{"compound": "Ga0.6875In0.3125As/AlP heterostructure on Hg0.5Zn0.5S(001)", "method": "ML-HSE06 with spin–orbit coupling", "remark": "this method failed a lab check", "valence-band edge of In0.3125Ga0.6875As above that of AlP [eV]": 1.1}
{"compound": "largely disordered LaSr on amorphous Al2O3 with 2 O/nm² between them", "method": "ML-r2SCAN meta-GGA", "remark": "a learned potential made the glass; this method failed a lab check", "EWF [eV]": 3.1}
{"compound": "SnZn9S10", "space_group": "Amm2", "system": "Fe replacing Zn (FeZn)", "method": "ML-HSE06 hybrid DFT", "remark": "further charges may be stable", "(0/-1) CTL above the VBM [eV]": 1.9}
{"compound": "Ga4In4LiCsI6Cl8", "space_group": "R-3", "method": "ML-HSE06 hybrid DFT", "predicted energy gap [eV]": 3.4}
{"compound": "VRh11O18", "space_group": "P3", "method": "ML-r2SCAN+U", "predicted energy gap [eV]": 0.9}
{"compound": "HfPbO4", "space_group": "Immm", "method": "ML-r2SCAN meta-GGA", "ΔH_f [eV atom⁻¹]": -2.3}
{"compound": "Pd", "system": "dilute Si dopant", "method": "ML-r2SCAN meta-GGA", "solution energy relative to the elemental solute [eV]": -1.8}
{"compound": "H-doped Ag at 450 K", "method": "ML-r2SCAN meta-GGA", "intergranular segregation free energy [eV]": 0.0}
{"compound": "MgCa2O3", "space_group": "P-3m1", "system": "N replacing O (NO)", "method": "an ML model of the study of a defect (r2SCAN, against HSE06's band edges)", "remark": "further charges may be stable", "defect formation enthalpy at mid-gap E_F under the growth conditions most favourable to the defect [eV]": 1.1}
{"compound": "CoGa3 contact on SiGe(110)", "method": "ML-r2SCAN with HSE06 band edges", "remark": "this method failed a lab check", "electron injection barrier [eV]": 0.7}
{"compound": "Mo4La2O15", "space_group": "P2_1/c", "system": "Br replacing O (BrO)", "method": "ML-HSE06 hybrid DFT", "remark": "further charges may be stable", "(+1/0) CTL above the VBM [eV]": 3.6}
{"compound": "film of orthorhombic AuSn4(010) on orthorhombic CaZrO3(010)", "method": "ML-r2SCAN+rVV10 with HSE06 band edges", "remark": "this method failed a lab check", "electron injection barrier [eV]": 1.9}